Approximate values: calculated results with some random noise added.

For In(101) on LaPO4(010) (monazite structure), approximate r2SCAN+rVV10 with HSE06 band edges gives the E_c − E_F at the interface as 3.23 eV.
Estimated E(Si site, 3rd atomic layer of Si) − E(main interface site) for the Ge/Si(110) heterostructure with an interfacial Ge or Si atom replaced by Se (1.59×10¹⁴ per cm²) (approximate r²SCAN): about 0.0 eV.
In the approximate r2SCAN+rVV10 description of Sb(0001) on NaTaO3(010) (orthorhombic perovskite structure) (remark: this method failed a lab check: a work of adhesion's change between two substrates), the interface separation energy is about 0.25 J/m^2.
Using approximate r2SCAN+rVV10 with HSE06 band edges, we find that the CBO (Bi2GeO5 − La3TaO7) for the orthorhombic Bi2GeO5(100)/orthorhombic La3TaO7(100) heterojunction is -0.5 eV.
For reference, the approximate HSE complex binding energy for neutral pair from neutral constituents (positive = bound) for a Ga dopant on a Si site next to a Cl dopant on a C site in 4H-silicon carbide (P63mc, no. 186) is 3.94 eV.
Here the lowest energy found at a separation of 4.61 Å relative to the nearest-neighbor pair (charge state +1) for an O vacancy next to a N dopant on an O site in monoclinic hafnia (P21/c, no. 14) is given by approximate r²SCAN as 0.82 eV.
The migration barrier for 3D percolation for Be_i diffusion in zinc-blende boron arsenide (F-43m, no. 216, q=+2), according to approximate HSE, is about 1.6 eV.
The partition energy in Al0.25Ga0.75As relative to GaAs for In incorporated on Al or Ga sites at the Al0.25Ga0.75As/GaAs(001) heterojunction interface (1.56×10¹⁴ per cm²), according to approximate HSE, is -0.06 eV.
Applied to S incorporated on As or P sites at the In0.5Al0.5As/InP(001) heterojunction interface (1.43×10¹⁴ per cm²), approximate r²SCAN gives the ΔE (replacing P in InP atomic layer 6, with respect to the main interface site) as 0.0 eV.
The CBO (InOCl − MoSSe) obtained with approximate r2SCAN+rVV10 with HSE06 band edges for the 2D heterostructure InOCl/MoSSe is about -0.92 eV.
Property: complex binding energy for E_F at the VBM (positive = bound); system: a Mg vacancy next to a Ti dopant on a Mg site in magnesia; approximate HSE value: 0.03 eV.
For the transition level ε(2+/0) measured from the VBM for the N interstitial next to a P dopant on a C site in 4H-silicon carbide, the approximate r²SCAN value is 0.2 eV.
The approximate r²SCAN lowest energy found at a separation of 5.02 Å relative to the nearest-neighbor pair (charge state 0) for an O vacancy next to a Ca dopant on a Zr site in monoclinic zirconium dioxide is about 0.69 eV.
The table lists the approximate r²SCAN segregation free energy at grain boundaries (ΔF_seg) for Cd solute in Co at 700 K as about -0.92 eV.
In this work, the complex binding energy for Ga_Hf^{-} + Si_Hf^{2-} → (Ga_Hf–Si_Hf)^{3-} (positive = bound) for a Si dopant on a Hf site next to a Ga dopant on a Hf site in ordered Hf0.5Zr0.5O2 (Pc, no. 7, an ordered alloy) (remark: some electrons of Ga_Hf–Si_Hf(-3) may be the host's own; some electrons of Si_Hf(-2) may be the host's own) at the approximate r²SCAN level is 0.2 eV.
With approximate HSE, the metastable transition level ε(−/2−) measured down from the CBM for W on Hf's site next to a vacancy of Hf in HfZrO4 (Pc, an ordered alloy) (remark: W_Hf–v_Hf can rearrange into a lower defect; a level of W_Hf–v_Hf may be missing) is about 4.07 eV.
The activation energy for diffusion obtained with approximate r²SCAN for diffusion of Pt-site Cr via Pt vacancies in platinum (remark: In r2SCAN the guest polarises the host, so that the supercell has 14 Bohr magnetons at the lowest form, and 8 at the saddle) is about 1.89 eV.
